Learned estimates of DFT results for materials that may not exist

[ML-r²SCAN+U and HSE06] Mn10Zn2Hg7Te7O50 (C2/m): ε_s = 13.1
[ML-r²SCAN+rVV10 with HSE06 band edges] CaCO3(10−14) (calcite type)/Ni(001) interface: φ_Bn = 3.57 eV